formula & functional & interface dipole Δ [eV] \\
\hline
orthorhombic CaTi₂O₄(001) on a trigonal HfS₂(0001) substrate & ML-r2SCAN+rVV10 & -2.5 \\
Pm-3m KTaO3(110) on Pmc21 ScAlN2(010) [wurtzite (10-10)] & ML-r2SCAN+rVV10 & 0.7 \\
cubic ZrMo₂(110) on a cubic CsF(110) substrate, fit 3 & ML-r2SCAN+rVV10 & 3.4 \\
cubic LiF(100) on a cubic BaSnO₃(100) substrate, fit 2 & ML-r2SCAN+rVV10 & -0.3 \\
orthorhombic ScGe₂(010) on a trigonal La₂O₃(0001) substrate, fit 3 & ML-r2SCAN+rVV10 & 1.2 \\
hexagonal MoSe₂(0001) on a monoclinic TaON(100) substrate & ML-r2SCAN+rVV10 & -0.3 \\
cubic Ca(110) on an orthorhombic Sr₃SiO(100) substrate & ML-r2SCAN+rVV10 & 1.2 \\
cubic HoTe(100) on a cubic CaSe(100) substrate & ML-r2SCAN+rVV10 & 0.6 \\
trigonal Nd₂O₃(0001) on an orthorhombic Ag₃PS₄(100) substrate & ML-r2SCAN+rVV10 & -0.5 \\
hexagonal NbSe₂(0001) on a cubic BaSnO₃(110) substrate & ML-r2SCAN+rVV10 & 0.2 \\
P63/mcm Sc5Si3(10-10) on P-3m1 BaMg2Sb2(0001) & ML-r2SCAN+rVV10 & 0.1 \\
monoclinic Ta₂O₅(111) on a cubic CsHgF₃(110) substrate & ML-r2SCAN+rVV10 & 0.9 \\